A fitted model's guesses for real and hypothetical materials (not calculations):

ML-r2SCAN+rVV10 run on RbCuAl2Te4 in No. 40 finished: hole effective mass = 0.86 m0
ML-r2SCAN+U run on NiSn2Bi3HO11 in No. 14 finished: hole effective mass = 4.0 m0
ML-r2SCAN+rVV10 run on RbBa4Na7Mg4Bi8 in Pmc21 finished: hole effective mass = 0.47 m0
ML-r2SCAN+rVV10 run on RbPSeO2 in No. 71 finished: hole effective mass = 1.71 m0
ML-r²SCAN run on Na3LiB3H20N7 in No. 14 finished: hole effective mass = 12.2 m0
ML-r²SCAN run on Lu2SnO5 in No. 62 finished: hole effective mass = 2.97 m0
ML-r²SCAN run on CsZnBe3F9 in P-6c2 finished: hole effective mass = 16.5 m0
ML-r2SCAN+U run on SmMn(SeO3)2F in No. 2 finished: hole effective mass = 15.8 m0
ML-r²SCAN run on Zn4O2NF in No. 82 finished: hole effective mass = 2.22 m0
ML-r²SCAN run on LaRhPuO6 in No. 149 finished: hole effective mass = 6.0 m0
ML-r²SCAN run on Rb2O2H2SeF4 in Cmc21 finished: hole effective mass = 11.4 m0
ML-r²SCAN run on KAl3SiGeTeS3 in No. 11 finished: hole effective mass = 0.59 m0